Q: What does ML-r2SCAN meta-GGA give for CdTm$_2$O$_4$ (space group Pnma, No. 62)?
A: The integrated intensity of the strongest infrared absorption band is 1238 km/mol.